Surrogate-model predictions

compound  theory  remark  work of separation [J/m²]
hexagonal manganese arsenide (101̄0)/cubic zirconium dodecaboride (100) interface  ML-predicted r²SCAN+rVV10  -  2
cubic iridium(100)/tetragonal BST50(110) [perovskite (100)] interface  ML-predicted r²SCAN+rVV10  this method failed a lab check: work of separation  3
trigonal tantalum hemicarbide (011̄1)/cubic HfW₂(110) interface  ML-predicted r²SCAN+rVV10  -  4.4
cubic LaNi₂(100)/cubic lithium antimonide (100) interface  ML-predicted r²SCAN+rVV10  this method failed a lab check: work of separation  1.6
hexagonal Pt₂Si₃(101̄0)/hexagonal cobalt(101̄1) interface  ML-predicted r²SCAN+rVV10  -  3.7
cubic hafnium dodecaboride (110)/eulytite-type bismuth germanate (110) interface  ML-predicted r²SCAN+rVV10  this method failed a lab check: work of separation  2.1
orthorhombic ruthenium diphosphide (001)/6H silicon carbide (0001)B interface  ML-predicted r²SCAN+rVV10  -  3.6
CrB-type nickel monoboride (010)/cubic YPt₃(111) interface  ML-predicted r²SCAN+rVV10  -  3
β-WP₂(010)/trigonal calcium iodide (0001) interface  ML-predicted r²SCAN+rVV10  this method failed a lab check: work of separation  0.2
α-Ti₃AlC₂(0001)/rhombohedral RbLaSe₂(0001) interface  ML-predicted r²SCAN+rVV10  this method failed a lab check: work of separation  0.3
L12 ThRh₃(111)/orthorhombic ruthenium diphosphide (001) interface  ML-predicted r²SCAN+rVV10  this method failed a lab check: work of separation  3.9
δ-Ni₂Si(100)/cubic yttrium dihydride (111) interface  ML-predicted r²SCAN+rVV10  -  2.5
orthorhombic copper monotelluride (001)/trigonal CaZn₂P₂(101̄1) interface  ML-predicted r²SCAN+rVV10  this method failed a lab check: work of separation  0.3
tetragonal cobalt distannide (110)/tetragonal copper gallium sulfide (103) interface  ML-predicted r²SCAN+rVV10  this method failed a lab check: work of separation  1.2
orthorhombic Nb₅B₆(010)/rutile iridium oxide (100) interface  ML-predicted r²SCAN+rVV10  -  5.4
tetragonal Ir₃Si(001)/rock-salt terbium nitride (100) interface  ML-predicted r²SCAN+rVV10  this method failed a lab check: work of separation  2.8
cubic HoTl(110)/cubic LaPt₂(110) interface  ML-predicted r²SCAN+rVV10  -  2.9
cubic ruthenium aluminide (100)/AlB2-type yttrium disilicide (101̄0) interface  ML-predicted r²SCAN+rVV10  -  5.5
rhenium trioxide (110) covered by nickel(001)  ML-predicted r²SCAN+rVV10  this method has passed no lab check, and failed one on pairs that react  1.4
hafnium oxide (011) [Pbca]/tetragonal KAgO(101) interface  ML-predicted r²SCAN+rVV10  -  1.3
cubic strontium chloride (111)/zinc-blende aluminum antimonide (111)B interface  ML-predicted r²SCAN+rVV10  -  0.3
P4/mmm MnAl(001) on Cmmm BiTi8O7(010)  ML-predicted r²SCAN+rVV10  -  2.4
cubic hafnium oxide (111)/cubic potassium chloride (110) interface  ML-predicted r²SCAN+rVV10  -  0.5
Pnma FeB(210) on Fm-3m Co2FeAl(100)  ML-predicted r²SCAN+rVV10  -  4.2
tetragonal Ta₂Ni(110)/rhombohedral RbPrSe₂(101̄1) interface  ML-predicted r²SCAN+rVV10  this method failed a lab check: work of separation  1.4
Pm-3m NdHg(111) on P-3m1 HfTe2(0001)  ML-predicted r²SCAN+rVV10  -  1.2
hexagonal Hf₅Ge₃(0001)/orthorhombic RuGa₂(001) interface  ML-predicted r²SCAN+rVV10  this method failed a lab check: work of separation  3
orthorhombic iron monoboride (001)/cubic K₂Pt(110) interface  ML-predicted r²SCAN+rVV10  this method failed a lab check: work of separation  1.5
orthorhombic AlGaN₂(110) [wurtzite (10-10)]/orthorhombic distrontium germanide (100) interface  ML-predicted r²SCAN+rVV10  -  1.5
cubic titanium nitride (100)/orthorhombic calcium chloride (100) interface  ML-predicted r²SCAN+rVV10  this method failed a lab check: work of separation  0.3
orthorhombic Sr₃GeO(001)/cubic indium arsenide (110) interface  ML-predicted r²SCAN+rVV10  -  1.3
cubic cobalt chromite (110)/cubic rubidium selenide (110) interface  ML-predicted r²SCAN+rVV10  -  1.2